Rough figures, taken from calculations and perturbed at random

approximate HSE06 predicts that a pair made of substitutional La on the Zr site and substitutional La on the Zr site in m-zirconium(IV) oxide (remark: the host may rearrange around La_Zr–La_Zr(+2); the host may rearrange around La_Zr(+2)) has a binding energy (positive if they attract) (Fermi level at the host's own trapped hole's level) of 0.44 eV.
approximate HSE06 gives a pair made of substitutional Sb and substitutional B in diamond-cubic germanium in Fd-3m a binding energy (positive if they attract) (B_Ge(-1) + Sb_Ge(+1) → B_Ge–Sb_Ge(0)) of 0.05 eV.
approximate HSE06 predicts that Al on Si's site next to Ge on Si's site in diamond cubic Si in Fd-3m has a binding energy (positive if they attract) (Fermi level at the conduction band's bottom) of -0.19 eV.
approximate HSE06 gives a pair made of substitutional Nb on the Hf site and substitutional F on the O site in monoclinic hafnium(IV) oxide in P2₁/c a binding energy (positive if they attract) (F_O(+1) + Nb_Hf(-1) → F_O–Nb_Hf(0)) of 0.37 eV.
approximate HSE06 predicts that Mg on In's site next to interstitial F in bixbyite In2O3 in Ia-3 (remark: Mg_In–F_i(0) can rearrange into a lower defect; Mg_In–F_i can rearrange into a lower defect; F_i can rearrange into a lower defect) has a binding energy (positive if they attract) (between neutral defects) of 0.15 eV.
approximate HSE06 predicts that a pair made of substitutional Y on the Zr site and substitutional Y on the Zr site in zircon (ZrSiO₄) has a binding energy (positive if they attract) (between neutral defects) of -0.11 eV.
approximate HSE06 predicts that a pair made of substitutional Ge on the Ga site and substitutional Be on the Ga site in beta-gallium sesquioxide in C2/m has a binding energy (positive if they attract) (Be_Ga(-1) + Ge_Ga(+1) → Be_Ga–Ge_Ga(0)) of 0.44 eV.
approximate HSE06 gives a pair made of a F interstitial and substitutional Na on the Ca site in CaF₂ (calcium difluoride) in Fm-3m a binding energy (positive if they attract) (Na_Ca(-1) + F_i(-1) → Na_Ca–F_i(-2)) of -0.46 eV.
approximate HSE06 predicts that B on C's site next to Sn on C's site in C in Fd-3m has a binding energy (positive if they attract) (between neutral defects) of 1.32 eV.
approximate HSE06 gives Al on Hf's site next to Mg on Hf's site in HfZrO4 in Pc (an ordered alloy) (remark: the host may rearrange around Al_Hf–Mg_Hf(-1)) a binding energy (positive if they attract) (Al_Hf(0) + Mg_Hf(-1) → Al_Hf–Mg_Hf(-1)) of 1.36 eV.